Cd3SnVN5 [P21] by ML-r2SCAN+rVV10 -> G 44.4 GPa
amorphous SiO2/HfO2 interface modified by an oxide layer of 75 at.% Ra and 25 at.% Cs on a cation basis by ML-r2SCAN (remark: a learned potential made the glass; this method failed a lab check; the HfO2 is largely crystalline) -> ΔV_th -1.472 V
Cl2S [R3] by ML-DD-RSH-CAM with spin-orbit coupling -> estimated band gap 5.02 eV
CoRh3Al4 [P4/mmm], Co_Rh + Rh_Co antisite pair, charge: 0 by ML-r2SCAN -> antisite pair formation energy (nearby sites) 0.03 eV
Ba2CuInS4 [C222] by ML-r2SCAN+rVV10 (remark: without LO-TO splitting) -> highest-frequency Γ mode without LO–TO splitting 339 1/cm
Ba2Sn3O8 [C2/m], (100) facet, from the bulk band edges by ML-r2SCAN -> valence band maximum below the vacuum level 3.09 eV
melt-quenched amorphous SiTaOxNy (Si:Ta = 82:18, O:N = 18:82) by ML-r2SCAN+rVV10 (remark: a learned potential made the glass) -> ρ 4.40 g cm⁻³
Ta2TiMnTe5 [Fm-3m], (111) facet by ML-r2SCAN -> surface energy σ 0.40 J/m^2
amorphous Al53Sc29Ta18 oxide by an ML model of a learned potential -> ρ 4.46 g cm⁻³
SrNi2O4 [I41/a] by ML-r2SCAN+U -> α_V/3 at 300 K 7.7 10⁻⁶/K
ordered Ba0.25Sr1.75MoS5 [Cc] by ML-r2SCAN -> ε_inf 6.18
In (101)–MoS2 monolayer interface by ML-r2SCAN+rVV10 with HSE06 band edges (remark: this method failed a lab check) -> Schottky barrier Φ_n 0.24 eV
Cmcm TiSi2(010) on Fd-3m C(110), fit 4 by ML-r2SCAN+rVV10 (remark: this method failed a lab check) -> work of separation W_sep 4.41 J/m^2
Gd3Au5O12 [C2/c] by ML-r2SCAN (remark: without LO-TO splitting) -> highest-frequency Γ mode without LO–TO splitting 676 1/cm
LiGdCu2P2 [P-3m1] by ML-r2SCAN -> ΔH_f -0.90 eV atom⁻¹
cubic PdGa (111) on a cubic Ba2MgWO6 (110) substrate by ML-r2SCAN+rVV10 with HSE06 band edges (remark: this method failed a lab check) -> Schottky barrier Φ_n 0.68 eV